At the ML-r2SCAN+rVV10 level, a-Hf38W25C9N28 (at.%, 2.279 g/cm3) (remark: a learned potential made the glass) shows a formation energy of -0.77 eV/atom.
At the ML-r2SCAN+rVV10 level, a-Al4Te15Se81 (at.%) (remark: a learned potential made the glass) shows a formation energy of 0.03 eV/atom.
At the ML-r2SCAN+rVV10 level, a-Ge20Sb23S57 (at.%) (remark: a learned potential made the glass) shows a formation energy of -0.20 eV/atom.
According to ML-r2SCAN+rVV10, a-SiO2–Al2O3–Sc2O3 (85.1 mol% SiO2, 10.9 mol% Al2O3, 4 mol% Sc2O3) (remark: a learned potential made the glass) has a formation energy of -3.04 eV/atom.
According to ML-r2SCAN+rVV10, a-Al2O3-Y2O3-B2O3 (molar ratio 73:17:10) (remark: a learned potential made the glass) has a formation energy of -3.28 eV/atom.
At the ML-r²SCAN level, a-Hf8Si70C22 (at.%) (remark: a learned potential made the glass) shows a formation energy of 0.14 eV/atom.
According to ML-r²SCAN, amorphous Nb57P20Cr15Zr8 (remark: a learned potential made the glass) has a formation energy of -0.27 eV/atom.
According to ML-r2SCAN+rVV10, amorphous Ga50Sb33Si17 oxide (remark: a learned potential made the glass) has a formation energy of -1.98 eV/atom.
According to ML-r²SCAN, a-Fe43Co7La7B43 (at.%) (remark: a learned potential made the glass) has a formation energy of -0.04 eV/atom.
According to ML-r2SCAN+rVV10, amorphous N51Si18C20H11 at 2.983 g/cm³ (remark: a learned potential made the glass) has a formation energy of -0.65 eV/atom.
According to ML-r2SCAN+rVV10, amorphous Zr35Ni31Sn27Ga7 oxide (remark: a learned potential made the glass) has a formation energy of -2.52 eV/atom.
At the ML-r2SCAN+rVV10 level, a-SnO2–In2O3–GeO2–ZrO2 (45.3 mol% SnO2, 16.3 mol% In2O3, 31.4 mol% GeO2, 7 mol% ZrO2) (remark: a learned potential made the glass) shows a formation energy of -1.86 eV/atom.
At the ML-r2SCAN+rVV10 level, a-B11C32H5Si52 (2.698 g/cm3) (remark: a learned potential made the glass) shows a formation energy of 0.20 eV/atom.
At the ML-r2SCAN+rVV10 level, a-Ge44As30Te9Se17 (at.%) (remark: a learned potential made the glass) shows a formation energy of 0.04 eV/atom.
According to ML-r2SCAN+rVV10, a-SiO2–ZrO2–MgO (41 mol% SiO2, 33 mol% ZrO2, 26 mol% MgO) (remark: a learned potential made the glass) has a formation energy of -3.21 eV/atom.
According to ML-r2SCAN+rVV10, a-TiO2-HfO2-TeO2 (molar ratio 52:27:21) (remark: a learned potential made the glass) has a formation energy of -2.96 eV/atom.
At the ML-r2SCAN+rVV10 level, a-Sn23As44Se33 (at.%) (remark: a learned potential made the glass) shows a formation energy of -0.08 eV/atom.
According to ML-r2SCAN+rVV10, a-Ge8Sb18Se65S9 (at.%) (remark: a learned potential made the glass) has a formation energy of -0.10 eV/atom.
At the ML-r2SCAN+rVV10 level, a-Al0.74Si0.26O0.36N0.85 (remark: a learned potential made the glass) shows a formation energy of -1.81 eV/atom.
At the ML-r2SCAN+rVV10 level, a-Ge36Sb7Te27Se30 (at.%) (remark: a learned potential made the glass) shows a formation energy of -0.05 eV/atom.
According to ML-r²SCAN, a-Mo39Al12B49 (at.%) (remark: a learned potential made the glass) has a formation energy of -0.12 eV/atom.
According to ML-r2SCAN+rVV10, amorphous C79B17H4 at 2.493 g/cm³ (remark: a learned potential made the glass) has a formation energy of 0.50 eV/atom.
According to ML-r2SCAN+rVV10, a-Ge13As54Te25S8 (at.%) (remark: a learned potential made the glass) has a formation energy of 0.07 eV/atom.
According to ML-r2SCAN+rVV10, a-Ga2O3–ZnO–In2O3–HfO2 (35.3 mol% Ga2O3, 34.6 mol% ZnO, 15 mol% In2O3, 15 mol% HfO2) (remark: a learned potential made the glass) has a formation energy of -2.08 eV/atom.